| crystal | symmetry | system | theory | remark | result |
|---|---|---|---|---|---|
| amorphous TiYSi (atomic ratio Ti:Y:Si = 74:14:12) | - | - | ML-DFT (r2SCAN) | a learned potential made the glass | formation energy -0.07 eV/atom |
| tetragonal Sn | I41/amd | isolated Sb impurity | ML-DFT (r2SCAN) | - | heat of solution from its element 0.15 eV |
| monoclinic Ba5Ca3Y3Zn3Cu6 | Cm | - | ML-DFT (r2SCAN) | - | plasma frequency 1.97 eV |
| tetragonal ordered CdTe0.5Se0.5 | I-42d | H substituting for Se, Δμ at the growth limit of lowest defect ΔHf | ML-r²SCAN+rVV10 with HSE06 band edges | further charges may be stable | formation energy with Fermi level in mid gap 1.46 eV |
| bilayer InGeSe3 | - | - | ML-r²SCAN+rVV10 | this method failed a lab check | work of separation 0.256 J/m² |
| hexagonal SnV4Se8 | P-6m2 | - | ML-DFT (r2SCAN) | - | bulk modulus 47.2 GPa |
| tetragonal La5Cu2Ir | P4/mmm | (113) slab | ML-DFT (r2SCAN) | - | work function 2.75 eV |
| double-layer TaNi2Br3 | - | - | ML-r²SCAN+rVV10 | this method failed a lab check | work of separation 0.268 J/m² |
| V3Rh/In2AsP(110) contact | - | - | ML-r²SCAN with HSE06 band edges | this method failed a lab check | electron barrier -0.04 eV |
| hexagonal In2SbS | P63/mmc | S diffusing interstitially, path: the easiest | ML-r²SCAN on a learned potential's paths | - | migration barrier 0.67 eV |
| Au | Fm-3m | dilute Y solute | ML-DFT (r2SCAN) | - | heat of solution from its element -2.72 eV |
| orthorhombic Ba4AgAuO6 | Cmcm | (100) slab, from the bulk band edges | ML-hybrid DFT (HSE06) | - | ionization energy 3.35 eV |
| amorphous GaSiSe (atomic ratio Ga:Si:Se = 48:33:19) | - | - | ML-r²SCAN with HSE06's shift | a learned potential made the glass; this method failed a lab check | predicted Tauc gap 1.09 eV |
| tetragonal ordered AgMg0.5Zn0.5 | P4/mmm | - | ML-DFT (r2SCAN) | - | shear modulus 29.2 GPa |
| amorphous SiO2/HfO2 with an oxide layer of 75% Dy and 25% Ag | - | - | ML-DFT (r2SCAN) | a learned potential made the glass; this method failed a lab check; the HfO2 is largely crystalline | threshold shift -0.685 V |
| LaCoSi2 | Cmcm | neutral Co vacancy, Co-rich | ML-DFT (r2SCAN) | - | formation energy 1.06 eV |
| monoclinic BaMoS4 | C2/m | - | ML-DFT (r2SCAN) | - | electronic permittivity by r2SCAN 5.51 |
| monoclinic ordered Cs0.5Na0.5PrO2 | P21/c | (100) slab, from the bulk band edges | ML-DFT (r2SCAN) | 4f levels left out | ionization energy 2.84 eV |
| trigonal SrFeTc2Sn3Ru2 | P-3m1 | - | ML-DFT (r2SCAN) | - | shear modulus 44.5 GPa |
| NaCl-type CoN | - | (210) slab | ML-DFT (r2SCAN) | - | work function 4.94 eV |
| Sr3B4N2 | I4/mcm | - | ML-r²SCAN+rVV10 | - | predicted band gap 0.00 eV |
| amorphous Ge58Bi28Nb14 oxide | - | - | ML-r²SCAN with HSE06's shift | a learned potential made the glass; this method failed a lab check | predicted Tauc gap 4.29 eV |
| rhombohedral Mg2Fe3Sb | R-3m | (0001) slab | ML-r²SCAN+rVV10 | - | surface energy 1.29 J/m2 |
| monoclinic NH4Au(OCN)2 | C2/c | - | ML-r²SCAN+rVV10 | - | mean electron effective mass 0.72 m_e |